Surrogate-model predictions for known or invented materials.

ErCoH6 [R-3m] / ML-r2SCAN (remark: 4f moments left out) / magnetic moment 0.000 μB per atom